ML estimates for possibly hypothetical materials (not calculations)

Calculations on SrCrF5 (P2_12_12_1) with ML-r2SCAN+U yield a Curie Weiss temperature of -4 K. With ML-r²SCAN, we obtain for K4NpO5 (I4/m) an elastic constant (C13) of 25 GPa. With ML-r2SCAN+rVV10, we obtain for the I4_1/amd Zr9S2 (001)/P2_13 OsSi (100) interface an interface dipole of -1.3 eV. Calculations on ScMoN3 (C2/c) with ML-HSE yield a predicted least direct gap of 2.7 eV. Calculations on NiCuTe3 (Pm) with ML-r²SCAN yield a resistivity times mean free path along worst axis of 29 ×10⁻¹⁶ Ω m². With ML-r2SCAN+rVV10, we obtain for the F-43m CuBr (110)/I-43m Li3NbO4 (110) interface an interface dipole of 1.3 eV. Calculations on Li2MgFe2CuF10 (Cm) (temperature: 300 K) with ML-r2SCAN+U yield a tunnelling percent of conductivity of 24. Calculations on K3Y2Nb3Si2O13 (P3) with ML-r²SCAN yield a bulk over shear modulus of 1.8.